Formula; Method; Remark; Work of separation [J/m²]
2L-RbRe₂O₄F₇; ML-r²SCAN+rVV10; this method failed a lab check; 0.29
2L-MnSe; ML-r²SCAN+rVV10; this method failed a lab check; 0.35
bilayer SnTe2; ML-r²SCAN+rVV10; this method failed a lab check; 0.32
bilayer Nb₂NSe₂ in the 1T phase; ML-r²SCAN+rVV10; this method failed a lab check; 0.37
bilayer WSe2; ML-r²SCAN+rVV10; this method failed a lab check; 0.35
2L-Co₂Se₃; ML-r²SCAN+rVV10; this method failed a lab check; 0.49
bilayer VPS3; ML-r²SCAN+rVV10; this method failed a lab check; 0.26
2L-RbHf₂H₃O₃; ML-r²SCAN+rVV10; this method failed a lab check; 0.44
bilayer TiTeSe4; ML-r²SCAN+rVV10; this method failed a lab check; 0.29
2L-CrSbTe₄; ML-r²SCAN+rVV10; this method failed a lab check; 0.36
2L-MnFeTe₄; ML-r²SCAN+rVV10; this method failed a lab check; 0.42
2L-Nb₂CuSe₄; ML-r²SCAN+rVV10; this method failed a lab check; 0.40